Estimates, from a fitted model

For each compound: ML-estimated band gap [electronvolts]; ML-estimated volume per atom [Å³ per atom]; ML-estimated static dielectric constant; ML-estimated formation enthalpy [eV per atom]; ML-estimated bulk modulus [GPa]
GaInO6Te 3.6 11.28 12.0 -1.72 180
Ho3MgTlSe6 1.9 26.5 16.8 -1.76 51
Cd4Ga5O12Rb 2.9 13.43 10.6 -1.89 116
CdPSb3 0.45 27.7 27.5 -0.03 44.5
InAs0.02P0.98 1.3 25.4 12.6 -0.36 68
Al0.1283K0.0068Ga0.365In0.5P 2.0 22.8 11.8 -0.46 77
SnNF 2.6 13.29 13.8 -1.10 120
B4Ho2NiS10 1.8 17.12 12.7 -1.07 70
CaAuOF 3.1 15.47 9.5 -2.33 80
O3SiTl2 (Pnma) 3.2 18.52 13.7 -1.92 30.8
BaSe0.75S0.25 3.4 34.8 11.4 -2.35 42.7
Cr3Al0.4In0.6O6 (#62) 2.9 10.15 12.9 -2.39 212
CsMnPSe4 2.2 30.8 8.7 -0.75 17.2
SnH5CI0.81Br2.19Sb2 1.9 21.9 8.9 -0.22 12.5
Ba3O6RuTb (#167) 1.0 16.18 17.6 -2.83 106
Ba2PbS4 1.8 28.9 20.0 -1.53 34.9
As2MgSr2 1.6 28.5 13.7 -1.19 42.4
Sr4Zr0.4Ti2.6O10 (I4/mmm) 3.4 12.93 115 -3.43 147
Al5KO8 6.5 12.16 7.8 -3.33 106
Sc0.6In1.4O3 3.7 12.53 12.2 -2.53 181
GaSb0.8Ir0.2 0.59 23.3 21.7 -0.30 77
In0.53Ga0.37Al0.1As0.96Sb0.04 0.9 25.5 14.2 -0.34 66
AgBa2Nb3O10 (#33) 3.3 14.01 55 -2.83 122
Sc0.16Ga0.84N 3.5 11.83 11.4 -0.91 181
Sr4Si3H2S8.14O2.86 4.5 20.7 8.3 -1.92 38.1
AsCoO4 2.1 11.75 8.3 -1.34 61
CsLu7Te11 1.1 34.4 14.4 -1.50 33.5
CsSnBr2.85Cl0.15 1.9 38.5 29.0 -1.37 17.3
Te0.45Se0.55 1.1 29.1 23.4 -0.03 18.3
La0.6Tb0.4ErO3 5.3 14.74 22.2 -3.85 152
KIn5S8 2.2 23.4 15.3 -0.87 49.1
Ag3RbSe5Y2 1.8 25.6 13.8 -1.27 46.5